# Surrogate-model predictions for possibly hypothetical materials (not first-principles results)

[ML-r2SCAN] Gd3MgGaO7 (R-3), neutral V_Ga, Ga-rich: ΔE_f = 8.59 eV
[ML-r2SCAN] Pd4AgHg3 (P4/mmm), neutral V_Pd, Pd-rich: ΔE_f = 0.72 eV
[ML-r²SCAN+rVV10] cubic antiperovskite Ca3SbN, neutral V_N, N-rich: ΔE_f = 3.47 eV
[ML-r²SCAN+rVV10] AgCr2Te4 (Fd-3m), neutral Te vacancy, Te-rich: ΔE_f = 1.98 eV
[ML-r2SCAN] MgBeSe2 (Pna21), neutral V_Se, Se-rich: ΔE_f = 4.54 eV
[ML-r2SCAN] La2Mg3Sn4 (C2/m), neutral V_Mg, Mg-rich: ΔE_f = 0.79 eV
[ML-r2SCAN] SiPtAl2 (Cmcm), neutral V_Al, Al-rich: ΔE_f = 1.34 eV
[ML-r2SCAN] SrSi2O5 (Cmce), neutral Sr vacancy, Sr-rich: ΔE_f = 9.83 eV
[ML-r2SCAN] Y3Al5 (Imma), neutral V_Y, Y-rich: ΔE_f = 2.84 eV
[ML-r2SCAN] AcP (C2), neutral V_P, P-rich: ΔE_f = 3.17 eV
[ML-r²SCAN+rVV10] HgZn3Se4 (P-4m2), neutral Zn vacancy, Zn-rich: ΔE_f = 3.17 eV
[ML-r2SCAN] V2Cu6Te3Se2S3 (R3m), neutral v_Cu, Cu-rich: ΔE_f = 0.78 eV